Machine-learning estimates, not calculations

We ran ML-predicted HSE06 on Nb substituting for Zn paired with the Ga vacancy in InGaZnO4 [P2/m] (an ordered alloy) and found that its association energy for Nb_Zn(+3) + v_Ga(-2) → Nb_Zn–v_Ga(+1) is 2.83 eV.
When Ge(i) [0] in orthorhombic YF3 is calculated with ML-HSE06, the rate-limiting migration barrier is 0.67 eV.
We ran surrogate HSE06 on Na replacing a Hf atom beside an Al_Zr substitution in HfZrO4 [Pc] (an ordered alloy) and found that its binding energy (positive if they attract) (between neutral defects) is 1.36 eV.
We ran estimated HSE06 on interstitial Mn next to interstitial O in beta-Ga2O3 [C2/m] and found that its binding energy, neutral complex from neutral partners is 2.02 eV.
We ran estimated HSE06 on iron substituting for strontium next to a potassium atom occupying a strontium site in tetragonal SrTiO3 and found that its neutral binding energy is 1.31 eV.
When a single Sn atom replacing Ga immediately neighbouring a single P atom replacing Ga in zinc-blende GaAs [F-43m] is calculated with surrogate HSE06 (remark: shallow levels aren't counted), the transition level for +3/+1 relative to the VBM is 0.49 eV.
We ran ML-estimated HSE06 on the Be vacancy beside Nb replacing a Be atom in wurtzite BeO (remark: shallow levels aren't counted) and found that its 0/-1 transition level relative to the CBM (downward) is 4.82 eV.
We ran ML-HSE06 on Y on the Zr site beside Sb replacing a Zr atom in monoclinic ZrO2 and found that its binding energy with the Fermi level at mid-gap is 0.32 eV.
We ran surrogate HSE06 on Se_N bound to a nearest-neighbour N vacancy in the +2 charge state in BN [F-43m] (zinc-blende) and found that its migration barrier is 7.62 eV.
When Cd on Si's site next to a vacancy of Si in Si2N2O [Cmc21] is calculated with estimated HSE06, the energy gain upon Cd_Si(0) + v_Si(+1) → Cd_Si–v_Si(+1) is 2.4 eV.
We ran ML-HSE06 on W occupying one In site in the first coordination shell of one C atom in place of a host In atom in bixbyite In2O3 (remark: shallow levels aren't counted) and found that its ε(+4/+3) measured down from the conduction band edge is 0.35 eV.
We ran ML-HSE06 on the Mn_Hf-F_i complex in o-HfO2 [Pca21] (remark: shallow levels aren't counted) and found that its ε(+2/+1) referenced to the valence band edge is 0.56 eV.
When an extra Na atom between lattice sites in the first coordination shell of one P atom in place of a host Si atom in α-quartz SiO2 is calculated with ML-HSE06, the binding energy of the 0 complex is 1.98 eV.
When In migration by the interstitial mechanism in ZrSiO4 [I41/amd] (zircon-type, charge +3) is calculated with surrogate r2SCAN, the kinetic barrier to long-range diffusion is 0.36 eV.
When the Mn_Si-C_i complex in β-Si3N4 is calculated with ML-estimated HSE06, the binding energy (positive if they attract) (Mn_Si(-2) + C_i(-1) → Mn_Si–C_i(-3)) is -0.12 eV.
We ran surrogate HSE06 on the F_O-Te_O complex in hexagonal La2O3 and found that its binding energy of the complex formed via F_O(-1) + Te_O(-2) → F_O–Te_O(-3) is 0.86 eV.